Predictions of a model fitted to DFT for real and hypothetical materials

| formula | functional | remark | result |
|---|---|---|---|
| interface of β-Al0.5Ga1.5O3 with β-Al1.5In0.5O3, strained to β-Ga2O3 (−201) | an ML model of a dielectric-dependent hybrid with spin–orbit coupling | this method failed a lab check | ΔEc (β-Al1.5In0.5O3 relative to β-Al0.5Ga1.5O3) 0.7 eV |
| interface of PbHfO3 with KTa0.5Nb0.5O3, strained to CaHfO3 (001) | an ML model of a dielectric-dependent hybrid with spin–orbit coupling | this method failed a lab check | ΔEc (KTa0.5Nb0.5O3 relative to PbHfO3) -0.8 eV |
| interface of PbTiO3 with BiAl0.25Sc0.75O3, strained to BaTiO3 (001) | an ML model of a dielectric-dependent hybrid with spin–orbit coupling | this method failed a lab check | ΔEc (BiAl0.25Sc0.75O3 relative to PbTiO3) 0.8 eV |
| interface of BiAl0.5Sc0.5O3 with SrTi0.75Ge0.25O3, strained to KTa0.5Nb0.5O3 (001) | an ML model of a dielectric-dependent hybrid with spin–orbit coupling | this method failed a lab check | ΔEc (SrTi0.75Ge0.25O3 relative to BiAl0.5Sc0.5O3) -0.2 eV |
| interface of KNbO3 with SrHf0.25Sn0.75O3, strained to La0.5Bi0.5In0.5Y0.5O3 (001) | an ML model of a dielectric-dependent hybrid with spin–orbit coupling | this method failed a lab check | ΔEc (SrHf0.25Sn0.75O3 relative to KNbO3) 1.6 eV |
| interface of β-Al0.75Ga1.25O3 with β-In0.5Ga1.5O3, strained to β-Al0.25Ga1.75O3 (010) | an ML model of a dielectric-dependent hybrid with spin–orbit coupling | this method failed a lab check | ΔEc (β-In0.5Ga1.5O3 relative to β-Al0.75Ga1.25O3) -1.3 eV |
| interface of Ca0.5Pb0.5TiO3 with NaNb0.5Sb0.5O3, strained to LaSc0.75In0.25O3 (001) | an ML model of a dielectric-dependent hybrid with spin–orbit coupling | this method failed a lab check | ΔEc (NaNb0.5Sb0.5O3 relative to Ca0.5Pb0.5TiO3) 0.2 eV |
| interface of Sr0.5Pb0.5SnO3 with Ba0.5Sr0.5Hf0.75Ti0.25O3, strained to BiScO3 (001) | an ML model of a dielectric-dependent hybrid with spin–orbit coupling | this method failed a lab check | ΔEc (Ba0.5Sr0.5Hf0.75Ti0.25O3 relative to Sr0.5Pb0.5SnO3) 0.5 eV |
| CaSnO3/BaZr0.25Ti0.75O3 on Ba0.5Ca0.5Hf0.75Ge0.25O3(001) | an ML model of a dielectric-dependent hybrid with spin–orbit coupling | this method failed a lab check | ΔEc (BaZr0.25Ti0.75O3 relative to CaSnO3) -0.5 eV |
| interface of NaTa0.75Nb0.25O3 with Ba0.5Ca0.5TiO3, strained to KTaO3 (001) | an ML model of a dielectric-dependent hybrid with spin–orbit coupling | this method failed a lab check | ΔEc (Ba0.5Ca0.5TiO3 relative to NaTa0.75Nb0.25O3) -0.1 eV |
| interface of β-Lu2O3 with β-Al0.5Ga1.5O3, strained to β-Al0.5Ga1.5O3 (001) | an ML model of a dielectric-dependent hybrid with spin–orbit coupling | this method failed a lab check | ΔEc (β-Al0.5Ga1.5O3 relative to β-Lu2O3) -1.3 eV |
| interface of PbTiO3 with PbSnO3, strained to Ba0.5Ca0.5HfO3 (001) | an ML model of a dielectric-dependent hybrid with spin–orbit coupling | this method failed a lab check | ΔEc (PbSnO3 relative to PbTiO3) 0.2 eV |
| PbZr0.5Sn0.5O3/PbHfO3 on CaTiO3(001) | an ML model of a dielectric-dependent hybrid with spin–orbit coupling | this method failed a lab check | ΔEc (PbHfO3 relative to PbZr0.5Sn0.5O3) 0.1 eV |
| interface of β-Al1.5In0.5O3 with β-Al0.25In0.25Ga1.5O3, strained to β-Ga2O3 (001) | an ML model of a dielectric-dependent hybrid with spin–orbit coupling | this method failed a lab check | ΔEc (β-Al0.25In0.25Ga1.5O3 relative to β-Al1.5In0.5O3) -0.8 eV |
| interface of BaSnO3 with KNbO3, strained to BaSnO3 (001) | an ML model of a dielectric-dependent hybrid with spin–orbit coupling | this method failed a lab check | ΔEc (KNbO3 relative to BaSnO3) 0.2 eV |
| interface of La0.5Y0.5LuO3 with Ba0.5Sr0.5Hf0.25Ti0.75O3, strained to Sr0.5Pb0.5Sn0.75Ti0.25O3 (001) | an ML model of a dielectric-dependent hybrid with spin–orbit coupling | this method failed a lab check | ΔEc (Ba0.5Sr0.5Hf0.25Ti0.75O3 relative to La0.5Y0.5LuO3) -3.3 eV |
| interface of KTaO3 with Ba0.5Pb0.5TiO3, strained to KTa0.5Sb0.5O3 (001) | an ML model of a dielectric-dependent hybrid with spin–orbit coupling | this method failed a lab check | ΔEc (Ba0.5Pb0.5TiO3 relative to KTaO3) -0.3 eV |
| interface of β-AlGaO3 with β-Al0.5In0.25Ga1.25O3, strained to β-AlIn0.25Ga0.75O3 (−201) | an ML model of a dielectric-dependent hybrid with spin–orbit coupling | this method failed a lab check | ΔEc (β-Al0.5In0.25Ga1.25O3 relative to β-AlGaO3) -0.6 eV |
| interface of β-Al1.5Ga0.5O3 with β-Al1.5In0.5O3, strained to β-In0.25Ga1.75O3 (010) | an ML model of a dielectric-dependent hybrid with spin–orbit coupling | this method failed a lab check | ΔEc (β-Al1.5In0.5O3 relative to β-Al1.5Ga0.5O3) -0.6 eV |
| interface of CaSnO3 with K0.5Ag0.5TaO3, strained to Ba0.5Sr0.5TiO3 (001) | an ML model of a dielectric-dependent hybrid with spin–orbit coupling | this method failed a lab check | ΔEc (K0.5Ag0.5TaO3 relative to CaSnO3) -0.5 eV |
| interface of La0.5Bi0.5InO3 with NaSbO3, strained to LaScO3 (001) | an ML model of a dielectric-dependent hybrid with spin–orbit coupling | this method failed a lab check | ΔEc (NaSbO3 relative to La0.5Bi0.5InO3) -2.5 eV |
| interface of La0.5Y0.5InO3 with PbSnO3, strained to NaTaO3 (001) | an ML model of a dielectric-dependent hybrid with spin–orbit coupling | this method failed a lab check | ΔEc (PbSnO3 relative to La0.5Y0.5InO3) -1.5 eV |
| NaSbO3/NaTaO3 on KTaO3(001) | an ML model of a dielectric-dependent hybrid with spin–orbit coupling | this method failed a lab check | ΔEc (NaTaO3 relative to NaSbO3) 1.7 eV |
| interface of BiScO3 with NaNbO3, strained to KNbO3 (001) | an ML model of a dielectric-dependent hybrid with spin–orbit coupling | this method failed a lab check | ΔEc (NaNbO3 relative to BiScO3) -1.0 eV |
| interface of KNbO3 with BiAl0.5Lu0.5O3, strained to BiScO3 (001) | an ML model of a dielectric-dependent hybrid with spin–orbit coupling | this method failed a lab check | ΔEc (BiAl0.5Lu0.5O3 relative to KNbO3) 0.9 eV |
| interface of NaNbO3 with Sr0.5Pb0.5Sn0.75Ti0.25O3, strained to Ba0.5Pb0.5Hf0.25Sn0.75O3 (001) | an ML model of a dielectric-dependent hybrid with spin–orbit coupling | this method failed a lab check | ΔEc (Sr0.5Pb0.5Sn0.75Ti0.25O3 relative to NaNbO3) 1.3 eV |
| interface of Sr0.5Pb0.5Zr0.25Ti0.75O3 with SrTiO3, strained to PbSnO3 (001) | an ML model of a dielectric-dependent hybrid with spin–orbit coupling | this method failed a lab check | ΔEc (SrTiO3 relative to Sr0.5Pb0.5Zr0.25Ti0.75O3) 0.0 eV |
| β-Ga2O3/β-Al1.25Ga0.75O3 on β-Ga2O3(010) | an ML model of a dielectric-dependent hybrid with spin–orbit coupling | this method failed a lab check | ΔEc (β-Al1.25Ga0.75O3 relative to β-Ga2O3) 1.3 eV |
| NaTa0.75Sb0.25O3/LaScO3 on KTaO3(001) | an ML model of a dielectric-dependent hybrid with spin–orbit coupling | this method failed a lab check | ΔEc (LaScO3 relative to NaTa0.75Sb0.25O3) 2.2 eV |
| LaGaO3/La0.5Bi0.5ScO3 on SrTiO3(001) | an ML model of a dielectric-dependent hybrid with spin–orbit coupling | this method failed a lab check | ΔEc (La0.5Bi0.5ScO3 relative to LaGaO3) -1.0 eV |
| SrHfO3/KTaO3 on LaAl0.75Y0.25O3(001) | an ML model of a dielectric-dependent hybrid with spin–orbit coupling | this method failed a lab check | ΔEc (KTaO3 relative to SrHfO3) -2.4 eV |
| interface of β-Al1.25Ga0.75O3 with β-Ga2O3, strained to β-Al0.75In0.25GaO3 (−201) | an ML model of a dielectric-dependent hybrid with spin–orbit coupling | this method failed a lab check | ΔEc (β-Ga2O3 relative to β-Al1.25Ga0.75O3) -1.0 eV |